Neither calculated nor measured, every value below is a machine-learned model's estimate of what the named method would find. Some random noise has been added.

In estimated r2SCAN, the work of adhesion (energy per area to part the interface into relaxed surfaces, leaving the impurity where the energy is lower) associated with Cu(111) in contact with MgF2(100) (rutile structure) across an interface containing an amount of S equivalent to 0.73 ML (remark: not checked against measurements) is 0.06 J/m2.
Our estimated HSE06 estimate of the binding energy (neutral pair relative to its separate neutral parts, positive if bound) for a single Hf vacancy immediately neighbouring an extra Ag atom between lattice sites in polar orthorhombic HfO2 is about 8.92 eV.
Modelling S at an interstitial site at an interface site in the Hf5Ge3/Si(001) stack (remark: an idealized interface) with estimated r2SCAN, one finds that the segregation energy (dopant energy at the best interface site minus that inside the semiconductor) is -2.48 eV.
In estimated r2SCAN, the segregation energy (dopant energy at the best interface site minus that inside the semiconductor) associated with an extra B atom between lattice sites at the plane of contact between Cd and Si(111) (remark: an idealized interface) is about -2.11 eV.
What does estimated r2SCAN give for the work of separation after relaxation of Co(0001) on baddeleyite-type ZrO2(-111) with a sheet density of 9.0e14 Si atoms per cm² where the two meet (remark: not checked against measurements)? about 1.3 J/m².
We consider a single Pt interstitial in the first coordination shell of the Pd-on-Cd substitution in zinc-blende CdTe, for which the estimated HSE06 pair stabilization energy (energy saved by combining two neutral defects into a neutral complex) is about 0.9 eV.
Next is the Zn_Si substitutional defect sitting between the amorphous Sn0.6Zn0.4O1.6 film and the Si(001) surface (remark: an idealized interface; a learned potential made the glass), where estimated r2SCAN puts the minimum segregation energy (interface minus semiconductor interior, at the most favourable site) at about -1.8 eV.
